Machine-learning estimates, not calculations

## HfZrO4 (space group Pc), As on O's site next to Y on Hf's site, an ordered alloy
ML-estimated HSE06 results
association energy for (As(O)-Y(Hf))^{••••} formed from As(O)^{•••••} + Y(Hf)′ (positive if bound): 1.06 eV